Estimated by a model fitted to DFT

HfGe₂(001) [Cmcm] with a Sb₂Te(0001) [P3̄m1] overlayer was studied in ML-predicted r2SCAN+rVV10, where its ideal work of separation (W_sep) equals 0.74 J/m².
Within ML-predicted r2SCAN+rVV10, the Pt(001)/ZrN(001) interface (remark: this method has passed no lab check, and failed one on pairs that react) is found to have a separation work of 3.96 J/m².